Surrogate-model predictions

Within ML-predicted DFT-HSE06, the Mn_Hf-Y_Hf complex in hafnon (hafnium orthosilicate) is found to have a pair binding energy (> 0 is attractive) for p-type limit, EF = Ev of 0.07 eV. Within ML-estimated DFT-HSE06, C on As's site next to Ga on As's site in zinc-blende GaAs in F-43m is found to have a pair binding energy (> 0 is attractive) for p-type limit, EF = Ev of 0.48 eV. As on Si's site next to interstitial Na in 4H-SiC in P63mc was studied in surrogate DFT-HSE06, where its pair binding energy (> 0 is attractive) for n-type limit, EF = Ec equals 0.35 eV. Within surrogate DFT-HSE06, the F_O-Hf_Mg complex in magnesia (MgO) is found to have a pair binding energy (> 0 is attractive) for F_O⁺¹ + Hf_Mg⁺¹ ⇌ (F_O–Hf_Mg)⁺² of -0.48 eV. Within estimated DFT-HSE06, the Al_Si-Ga_Si complex in silicon (Si) is found to have a pair binding energy (> 0 is attractive) for Al_Si⁻¹ + Ga_Si⁻¹ + 2 h⁺ ⇌ (Al_Si–Ga_Si)⁰ of 0.6 eV. The B_Hf-Lu_Hf complex in monoclinic hafnia in P21/c was studied in ML-estimated DFT-HSE06, where its pair binding energy (> 0 is attractive) for B_Hf⁺¹ + Lu_Hf⁻¹ ⇌ (B_Hf–Lu_Hf)⁰ equals 1.26 eV. Within estimated DFT-HSE06, the Na_Sn-Si_Sn complex in romarchite (stannous oxide) is found to have a pair binding energy (> 0 is attractive) for Na_Sn⁻¹ + Si_Sn⁰ + h⁺ ⇌ (Na_Sn–Si_Sn)⁰ of 0.3 eV. The Sc_Al-Se_N complex in aluminum nitride (AlN) was studied in ML-DFT-HSE06, where its pair binding energy (> 0 is attractive) for neutral defects equals 0.44 eV. Within ML-predicted DFT-HSE06, the Sc_La-Zr_Al complex in rhombohedral perovskite LAO is found to have a pair binding energy (> 0 is attractive) for Sc_La⁰ + Zr_Al⁺¹ ⇌ (Sc_La–Zr_Al)⁺¹ of 0.21 eV. The Cr_i-Na_i complex in β-silicon nitride was studied in ML-estimated DFT-HSE06, where its pair binding energy (> 0 is attractive) for Cr_i⁰ + Na_i⁻¹ ⇌ (Cr_i–Na_i)⁻¹ equals 1.54 eV. The S_O-Sc_Al complex in theta-aluminum oxide was studied in ML-DFT-HSE06, where its pair binding energy (> 0 is attractive) for neutral defects equals -0.01 eV. Within ML-estimated DFT-HSE06, the Sb_C-Li_i complex in cubic carbon (C) in Fd-3m is found to have a pair binding energy (> 0 is attractive) for Sb_C⁺¹ + Li_i⁺¹ ⇌ (Sb_C–Li_i)⁺² of -0.72 eV. Within ML-DFT-HSE06, the Mo_Ga-Sc_Ga complex in monoclinic gallium(III) oxide is found to have a pair binding energy (> 0 is attractive) for n-type limit, EF = Ec of 0.05 eV. Within ML-estimated DFT-HSE06, the Mg_Zr-Re_Hf complex in monoclinic HZO (HfZrO4) in Pc (chemically ordered alloy) is found to have a pair binding energy (> 0 is attractive) for Mg_Zr⁻² + Re_Hf⁰ ⇌ (Mg_Zr–Re_Hf)⁻² of 0.13 eV. Ga on Zn's site next to Sn on Zn's site in InGaZnO4 in P2/m (an ordered alloy) was studied in ML-DFT-HSE06, where its pair binding energy (> 0 is attractive) for Ga_Zn⁺¹ + Sn_Zn⁺¹ + e⁻ ⇌ (Ga_Zn–Sn_Zn)⁺¹ equals -0.13 eV. The Mn_La-Y_La complex in A-type lanthana was studied in ML-estimated DFT-HSE06, where its pair binding energy (> 0 is attractive) for neutral defects equals 0.18 eV. A vacancy on the indium sublattice adjacent to vanadium in an interstitial position in indium(III) phosphide (InP) was studied in ML-DFT-HSE06, where its pair binding energy (> 0 is attractive) for V_In⁻² + vanadium_i⁺² ⇌ (V_In–vanadium_i)⁰ equals 3.67 eV.